A fitted model's guesses for real and hypothetical materials (not calculations):

Crystal; Symmetry; Method; Remark; Highest Γ-point phonon frequency [1/cm]
LiLa2BiO6; No. 159; ML-r2SCAN; without LO-TO splitting; 612
Gd8W7Mo5O48; P1; ML-r2SCAN; without LO-TO splitting; 1031
EuLu2F8; C2/m; ML-r2SCAN; without LO-TO splitting; 478
Sr2Mg3S5; C2/m; ML-r2SCAN; without LO-TO splitting; 356